Estimated by a model fitted to DFT

estimated r2SCAN+rVV10 run on P6/mmm LaGa2(0001) on Fm-3m Au(100) finished: work per unit area to separate the interface into two free surfaces = 2.92 J/m^2
estimated r2SCAN+rVV10 run on Pd3Te2 (010) on a Mo2C (101) substrate finished: work per unit area to separate the interface into two free surfaces = 3.15 J/m^2
estimated r2SCAN+rVV10 run on Ni2In3 (10-10) on a HfMo2 (110) substrate finished: work per unit area to separate the interface into two free surfaces = 3.67 J/m^2
estimated r2SCAN+rVV10 run on CaCrO4 (101) on a CuGaO2 (01-12) substrate finished: work per unit area to separate the interface into two free surfaces = 0.89 J/m^2
estimated r2SCAN+rVV10 run on SrPd5 (10-10) on a Ti3O (0001) substrate finished: work per unit area to separate the interface into two free surfaces = 5.12 J/m^2
estimated r2SCAN+rVV10 run on NaI (100) on a MgCl2 (0001) substrate finished: work per unit area to separate the interface into two free surfaces = 0.17 J/m^2
estimated r2SCAN+rVV10 run on Y2C3 (100) on an InGaP2 (112) [zincblende (110)] substrate (remark: this method failed a lab check: work of separation) finished: work per unit area to separate the interface into two free surfaces = 1.5 J/m^2
estimated r2SCAN+rVV10 run on IrO2 (100) on a Pd2Ge (10-10) substrate finished: work per unit area to separate the interface into two free surfaces = 2.16 J/m^2